Neural-network predictions (not simulated directly).

Calculations on melt-quenched amorphous zirconium lanthanum yttrium oxide (Zr₀.₅₁La₀.₃₅Y₀.₁₄O₁.₇₅₅) with ML-r2SCAN+rVV10 (remark: a learned potential made the glass) yield a formation energy per atom of -3.74 eV atom⁻¹.